| Formula | Method | Remark | Young's modulus of elasticity [GPa] |
|---|---|---|---|
| amorphous Sb10Se79Te11 | ML-r2SCAN+rVV10 | a learned potential made the glass | 14.6 |
| a-Ge₁₉P₂₃Ti₂₇Se₃₁ | ML-r2SCAN+rVV10 | a learned potential made the glass | 56 |
| amorphous 85.3GeO₂-5.3Nb₂O₅-9.5TiO₂ (mol%) | ML-r2SCAN+rVV10 | a learned potential made the glass | 46.0 |
| amorphous 62HfO₂-26.6Al₂O₃-11.4ZrO₂ (mol%) | ML-r2SCAN+rVV10 | a learned potential made the glass | 153 |
| amorphous Ta84Bi16 oxide | ML-r2SCAN+rVV10 | a learned potential made the glass | 84 |
| a-C₅₈Si₃₀N₁₂ (density 2.512 g/cm³) | ML-r2SCAN+rVV10 | a learned potential made the glass | 215 |
| amorphous Fe53Co18B21Sc8 | ML-r²SCAN | a learned potential made the glass; the modulus is about 15% above a fully relaxed glass's | 158 |
| amorphous 66.7Nb₂O₅-33.3SiO₂ (mol%) | ML-r2SCAN+rVV10 | a learned potential made the glass | 61 |
| amorphous 51.5Al₂O₃-48.5SnO₂ (mol%) | ML-r2SCAN+rVV10 | a learned potential made the glass | 156 |
| amorphous La28Ta27Fe25Y20 oxide | ML-r2SCAN+rVV10 | a learned potential made the glass | 93 |
| a-Si₄₇Ge₇Te₄₆ | ML-r2SCAN+rVV10 | a learned potential made the glass | 32.3 |
| amorphous Fe₈₁Co₁₂B₅Si₂ alloy | ML-r²SCAN | a learned potential made the glass; the modulus is about 15% above a fully relaxed glass's | 152 |
| amorphous Fe49B25Si17Ta9 | ML-r²SCAN | a learned potential made the glass; the modulus is about 15% above a fully relaxed glass's | 197 |
| a-Ge₄₈Sb₃₆Te₁₆ | ML-r2SCAN+rVV10 | a learned potential made the glass | 42.7 |
| amorphous In₇₆B₂₄ alloy (density 2.199 g/cm³) | ML-r2SCAN+rVV10 | a learned potential made the glass | 60 |
| amorphous Ge8Te82P10 | ML-r2SCAN+rVV10 | a learned potential made the glass | 19.8 |
| amorphous 88Li₂O-12Al₂O₃ (mol%) | ML-r2SCAN+rVV10 | a learned potential made the glass | 80 |
| a-Ag₂₆Fe₁₆S₄₉Te₉ | ML-r2SCAN+rVV10 | a learned potential made the glass | 37.8 |
| amorphous 52.8TiO₂-25.8Al₂O₃-21.4SiO₂ (mol%) | ML-r2SCAN+rVV10 | a learned potential made the glass | 120 |
| amorphous Fe₅₇Co₂₃Hf₁₃P₇ alloy | ML-r²SCAN | a learned potential made the glass; the modulus is about 15% above a fully relaxed glass's | 142 |
| amorphous C92H8 at 2.819 g/cm³ | ML-r2SCAN+rVV10 | a learned potential made the glass | 561 |
| amorphous Ga9Ge8Hf83 | ML-r2SCAN+rVV10 | a learned potential made the glass | 103 |
| amorphous Ta₈₀Zr₂₀ alloy | ML-r²SCAN | a learned potential made the glass; the modulus is about 15% above a fully relaxed glass's | 112 |
| amorphous 42.6Al₂O₃-52.9HfO₂-4.4Y₂O₃ (mol%) | ML-r2SCAN+rVV10 | a learned potential made the glass | 151 |